ML-r2SCAN+rVV10 predicts that I4/mmm Sr2ZnN2(001) on Pca21 CoAsS(010) (remark: this method failed a lab check) has a work of separation (WoS) of 0.89 J/m². ML-r2SCAN+rVV10 gives an orthorhombic V₂MoO₈ (010)/cubic Ge (111) junction (remark: this method failed a lab check) a work of separation (WoS) of 1.61 J/m². ML-r2SCAN+rVV10 gives a cubic ScPtSb (100)/chalcopyrite CaGeN₂ (100) junction (remark: this method failed a lab check) a work of separation (WoS) of 2.28 J/m². ML-r2SCAN+rVV10 predicts that Fm-3m TiN(100) on I4/mmm K2HgO2(001) (remark: this method failed a lab check) has a work of separation (WoS) of 0.48 J/m². ML-r2SCAN+rVV10 gives a SiO₂ (101) (P4₁2₁2)/tetragonal BaTiO₃ (100) junction (remark: this method failed a lab check) a work of separation (WoS) of 2.02 J/m². ML-r2SCAN+rVV10 gives a rhombohedral BaSiF₆ (112̄0)/cubic C (111) junction (remark: this method failed a lab check) a work of separation (WoS) of 0.49 J/m². ML-r2SCAN+rVV10 gives an orthorhombic SrZnO₂ (001)/cubic AlAs (111)A junction (remark: this method failed a lab check) a work of separation (WoS) of 1.90 J/m². ML-r2SCAN+rVV10 predicts that an orthorhombic PbZrO₃ (011)/orthorhombic In₄Te₃ (010) junction (remark: this method failed a lab check) has a work of separation (WoS) of 0.50 J/m². ML-r2SCAN+rVV10 predicts that a tetragonal Ba₂ZnN₂ (001)/cubic ScAl₃ (100) junction (remark: this method failed a lab check) has a work of separation (WoS) of 1.49 J/m². ML-r2SCAN+rVV10 gives a tetragonal TmOI (001)/cubic PbSe (110) junction (remark: this method failed a lab check) a work of separation (WoS) of 0.23 J/m². ML-r2SCAN+rVV10 gives F-43m LiZnP(110) on P21/m Y2S3(10-1) (remark: this method failed a lab check) a work of separation (WoS) of 0.84 J/m². ML-r2SCAN+rVV10 gives a tetragonal ZnSnAs₂ (110)/TiO₂ (101) (P4₂/mnm) junction, fit 2 (remark: this method failed a lab check) a work of separation (WoS) of 0.59 J/m².